C15H6FeN7S (space group Pmn21, no. 31) by ML-r2SCAN+rVV10 -> transverse sound velocity 2.11 km s⁻¹
Pd3 Zr5 (space group P4/mmm, no. 123) by ML-r²SCAN -> transverse sound velocity 2.33 km s⁻¹
Sb5 Sr2 Zn2 (space group Im-3m, no. 229) by ML-r2SCAN+rVV10 -> transverse sound velocity 1.50 km s⁻¹
Ca1 Sn10 Y1 (space group Pmmm, no. 47) by ML-r²SCAN -> transverse sound velocity 1.65 km s⁻¹
Ga1 Pd2 Sr2 (space group C2/c, no. 15) by ML-r²SCAN -> transverse sound velocity 2.00 km s⁻¹
Ag1 Ba2 Cu3 Ga4 (space group P-4m2, no. 115) by ML-r²SCAN -> transverse sound velocity 1.56 km s⁻¹
C1 Mo2 Tc2 (space group R-3m, no. 166) by ML-r²SCAN -> transverse sound velocity 3.60 km s⁻¹
Ge1 O4 Pb1 (space group I41/a, no. 88) by ML-r²SCAN -> transverse sound velocity 2.66 km s⁻¹
C2 Co1 V2 (space group P4/mbm, no. 127) by ML-r²SCAN -> transverse sound velocity 5.12 km s⁻¹
Sb3S2F9 (space group R-3) by ML-r2SCAN+rVV10 -> transverse sound velocity 1.56 km s⁻¹
Y2Ni4Pd9Pt2 (space group Immm) by ML-r²SCAN -> transverse sound velocity 2.32 km s⁻¹
Y3HgGa12 (space group P4/mmm) by ML-r²SCAN -> transverse sound velocity 2.12 km s⁻¹
Bi1 Ga4 Y1 (space group Cmcm, no. 63) by ML-r²SCAN -> transverse sound velocity 1.79 km s⁻¹
Na2PdO2 (space group Immm) by ML-r²SCAN -> transverse sound velocity 2.63 km s⁻¹
In1 O7 Sb1 Y2 (space group Imma, no. 74) by ML-r²SCAN -> transverse sound velocity 3.95 km s⁻¹
HfZrPt4Pb2 (space group P-6m2) by ML-r²SCAN -> transverse sound velocity 1.67 km s⁻¹
Ca3 O18 Sm8 Sr3 (space group R3, no. 146) by ML-r²SCAN -> transverse sound velocity 2.94 km s⁻¹
Cr1 Ge1 Rh2 (space group P21/m, no. 11) by ML-r²SCAN -> transverse sound velocity 2.86 km s⁻¹
Pt3 Ta2 V1 (space group R-3m, no. 166) by ML-r²SCAN -> transverse sound velocity 2.72 km s⁻¹
Ca4 Ge7 In8 O1 Sr4 (space group Pm, no. 6) by ML-r²SCAN -> transverse sound velocity 2.34 km s⁻¹
PPd6Zn4 (space group P-6m2) by ML-r²SCAN -> transverse sound velocity 1.92 km s⁻¹
Ac5 Bi4 Ge1 (space group I4/m, no. 87) by ML-r2SCAN+rVV10 -> transverse sound velocity 1.62 km s⁻¹
Ba5 Pt1 (space group Cmmm, no. 65) by ML-r²SCAN -> transverse sound velocity 1.22 km s⁻¹
MgGa2P2 (space group P-1) by ML-r²SCAN -> transverse sound velocity 3.40 km s⁻¹
Fe7 Zr1 (space group Im-3m, no. 229) by ML-r²SCAN -> transverse sound velocity 2.50 km s⁻¹
Ir1 Rh1 Ru8 V3 Zr3 (space group P4/mmm, no. 123) by ML-r²SCAN -> transverse sound velocity 3.15 km s⁻¹
Pd2 Rh1 Sc1 Sn3 Y2 (space group Amm2, no. 38) by ML-r²SCAN -> transverse sound velocity 2.45 km s⁻¹
Ca2 La2 O12 Ti3 Zn1 (space group P21, no. 4) by ML-r²SCAN -> transverse sound velocity 4.02 km s⁻¹
Al1 Mg1 N1 (space group P-62m, no. 189) by ML-r²SCAN -> transverse sound velocity 5.17 km s⁻¹
Al4 Ni5 Zn1 (space group P4/mmm, no. 123) by ML-r²SCAN -> transverse sound velocity 3.27 km s⁻¹
Ni1 U6 (space group P21/m, no. 11) by ML-r²SCAN -> transverse sound velocity 2.00 km s⁻¹
Cr3 Ni1 (space group P-31m, no. 162) by ML-r²SCAN -> transverse sound velocity 3.71 km s⁻¹